Estimates, from a fitted model

Under ambient conditions, As2Mo3N has an ML-estimated bulk modulus of 230 GPa.
> what's the room-temperature ML-estimated bulk modulus K of SrYbGe4As7?
48.1 GPa